Mg3Si2Sb4I6 (P-421m) / ML-r2SCAN+rVV10 / predicted least direct gap 1.19 eV
C<sub>12</sub>H<sub>16</sub>N<sub>2</sub>O<sub>6</sub>S<sub>2</sub> (P2<sub>1</sub>/c) / ML-HSE06 / predicted least direct gap 4.35 eV
NpO<sub>5</sub>As (C2/c) / ML-r2SCAN / predicted least direct gap 1.15 eV
NpI<sub>2</sub>Cl<sub>2</sub> (Immm) / ML-r2SCAN+rVV10 / predicted least direct gap 1.01 eV
V<sub>2</sub>Fe<sub>3</sub>RbO<sub>10</sub> (R3) / ML-r2SCAN+U+rVV10 / predicted least direct gap 2.45 eV
LiAmN<sub>4</sub>H<sub>8</sub> (C2/c) / ML-HSE06 / predicted least direct gap 2.58 eV
vaterite-type erbium orthoborate (C2/c) / ML-r2SCANh (remark: 4f levels left out) / predicted least direct gap 7.33 eV
Na<sub>4</sub>B<sub>4</sub>PtO<sub>9</sub> (P-1) / ML-HSE06 / predicted least direct gap 4.29 eV
KFeTe2O8 (C2/c) / ML-r2SCAN+U / predicted least direct gap 2.17 eV
SrMnLa2Se5 (Pnnm) / ML-r2SCAN+U+rVV10 / predicted least direct gap 1.54 eV
Au<sub>2</sub>Y<sub>2</sub>Dy<sub>2</sub>Se<sub>7</sub> (C2/m) / ML-HSE06 (remark: 4f levels left out) / predicted least direct gap 1.69 eV
CH3NH3F (R3m) / ML-HSE06 / predicted least direct gap 8.38 eV